According to ML-r²SCAN+rVV10, P63/mmc Co(0001) on C2/m As2Te3(100) (remark: this method failed a lab check) has a work per unit area to separate the interface into two free surfaces of 1.53 J m-2.
At the ML-r²SCAN+rVV10 level, Fm-3m Pt(100) on F-43m NbFeSb(110) (remark: this method failed a lab check) shows a work per unit area to separate the interface into two free surfaces of 4.64 J m-2.
At the ML-r²SCAN+rVV10 level, GaP(110) (F-43m)/Nb2Se9(010) (P-1) (remark: this method failed a lab check) shows a work per unit area to separate the interface into two free surfaces of 0.66 J m-2.
At the ML-r²SCAN+rVV10 level, HfSi2(021) (Cmcm)/TaN(100) (Fm-3m), coincidence cell 2 (remark: this method failed a lab check) shows a work per unit area to separate the interface into two free surfaces of 1.99 J m-2.
At the ML-r²SCAN+rVV10 level, SrNiF6(10-10) (R-3m)/Ba2PdF6(100) (Cmce) (remark: this method failed a lab check) shows a work per unit area to separate the interface into two free surfaces of 0.77 J m-2.
At the ML-r²SCAN+rVV10 level, Fd-3m LaNi2(111) on P4mm BaTiO3(110) (remark: this method failed a lab check) shows a work per unit area to separate the interface into two free surfaces of 1.86 J m-2.
According to ML-r²SCAN+rVV10, NbO(100) (Pm-3m)/Si(100) (Fd-3m), coincidence cell 2 (remark: this method failed a lab check) has a work per unit area to separate the interface into two free surfaces of 3.28 J m-2.
At the ML-r²SCAN+rVV10 level, P-4m2 AlInAs2(001) [zincblende (100)] on Fm-3m TiN(100) (remark: this method failed a lab check) shows a work per unit area to separate the interface into two free surfaces of 0.91 J m-2.